Estimates for ideal, clean interfaces

Crystal & Method & Remark & Work of separation [J/m^2] \\
\hline
Ru$_{2}$B$_{3}$(10$\bar{1}$2) [P6$_{3}$/mmc] on top of tin dioxide (100) [P4$_{2}$/mnm] & estimated r²SCAN+rVV10 & this method failed a lab check: work of separation & 2.26 \\
Gd$_{2}$BiO$_{2}$(101) [I4/mmm] on top of divanadium carbide (110) [Pbcn] & estimated r²SCAN+rVV10 & - & 3 \\